Rough figures, taken from calculations and perturbed at random.

In this work, the unrelaxed separation energy per unit area for monolayer Sb2Te3 on Al(110) at the approximate r²SCAN+rVV10 level is about 0.77 J/m².
With exchange and correlation described by approximate DFT-r2SCAN, the free energy change per solute atom on segregation from the bulk to grain boundaries for Al alloyed with Cu (T = 600 K) is about -0.59 eV.
The highest saddle-point energy for solute jumps obtained with approximate DFT-HSE06 for vacancy-mediated titanium diffusion on the zinc sublattice in zinc-blende ZnSe (neutral charge state) is about 1.59 eV.
The value we adopt for the approximate DFT-HSE06 (-/2-) CTL below the CBM of Ca vacancy in CaF2 (Fm-3m) is 7.28 eV.
Property: association energy (positive if bound) for neutral pair from neutral constituents; system: hydrogen in an interstitial position neighboring nitrogen on the oxygen site in theta-aluminum(III) oxide; approximate DFT-HSE06 value: 4.74 eV.
We consider nitrogen on the oxygen site neighboring calcium on the gallium site in beta-gallium sesquioxide, for which the approximate DFT-r2SCAN minimum energy found with respect to the nearest pair for charge -2 and defect–defect distance 3.64 Å is about -0.5 eV.
For the barrier height for holes going from GeTe to ZnS for a rhombohedral GeTe(11$\bar{2}$0)/cubic ZnS(110) heterostructure, the approximate r²SCAN+rVV10 with HSE06 band edges value is 1.19 eV.
The table lists the approximate r²SCAN+rVV10 with HSE06 band edges barrier height for holes going from HfSe$_{2}$ to BiBrTe for BiBrTe/HfSe$_{2}$ bilayer (remark: this method failed a lab check: barrier for holes) as about 0.20 eV.
We consider yttrium on the zirconium site neighboring fluorine on the oxygen site in ordered Hf$_{0.5}$Zr$_{0.5}$O$_{2}$ (Pc, #7, compositionally ordered alloy), for which the approximate DFT-r2SCAN minimum energy found with respect to the nearest pair for charge 0 and defect–defect distance 4.82 Å is about 0.3 eV.
